Estimates, from a fitted model

# ML-estimated Young's modulus [gigapascals]; ML-estimated formation enthalpy per atom [eV/atom]
Fm-3m Pt0.78Rh0.22: 200, 0.02
SmCo2C2: 240, -0.35
Fe0.98Ni0.02: 200, 0.01
Ti7V3C7N3: 460, -1.13
Hf3SiC2: 320, -0.99
La0.92Ce0.08B5.86: 290, -0.56
Ti0.4W0.6C: 515, -0.51
PrP12Au4: 110, -0.31
Sn1.43Ti0.57O4: 270, -2.32
Zr0.39Ti0.26Ta0.11V0.24C: 430, -0.86
B4Ta: 480, -0.41
Sc16.42Ge3.88Au0.12: 100, -0.56
MnNi2: 200, -0.13
VSO3: 90, -1.80
Pt0.96Au0.04 (Fm-3m, cubic): 170, 0.04
Nb1.96Co11.04: 230, -0.10
Ti2FeC: 210, -0.54
CsLiH4MoO5: 32, -1.58
Si5O: 130, -0.51
Nb5SiB2: 370, -0.70
Er4Mn4Sn7: 100, -0.49
CTi0.24V0.76: 470, -0.65
Sc3Ni2B2N3: 270, -1.34
Al0.9Li0.1: 90, -0.07